## V5W3O20 (space group P1)
ML-r2SCAN+U and HSE06 results
electronic part of the relative permittivity (εel): 4.9

## NiHfGe (space group F-43m)
ML-HSE06 results
electronic part of the relative permittivity (εel): 17

## CsBaF3 (space group Pnma)
ML-r²SCAN results
clamped-ion permittivity ε∞ computed with the r2SCAN functional: 2.2

## BaCoP2O8 (space group R-3)
ML-HSE06 results
electronic part of the relative permittivity (εel): 4.2

## CuC3P3H4Cl (space group P-1)
ML-HSE06 results
electronic part of the relative permittivity (εel): 4.0

## TlSeO3F (space group P-1)
ML-r²SCAN results
electronic part of the relative permittivity (εel): 3.2

## W2Ni2ZnSr3O12 (space group P1)
ML-HSE06 results
electronic part of the relative permittivity (εel): 4.3

## VTaCu2Ag2Rb2Te8 (space group P21)
ML-r²SCAN results
clamped-ion permittivity ε∞ computed with the r2SCAN functional: 7.2

## BaBiO2Cl (space group Cmcm)
ML-r²SCAN results
clamped-ion permittivity ε∞ computed with the r2SCAN functional: 3.8

## FeGaCrMnAcO7 (space group P-1)
ML-r2SCAN+U and HSE06 results
electronic part of the relative permittivity (εel): 4.6

## U2YK3O9 (space group P4/ncc)
ML-HSE06 results
electronic part of the relative permittivity (εel): 3.6

## AlIn2F9 (space group P321)
ML-HSE06 results
electronic part of the relative permittivity (εel): 2.0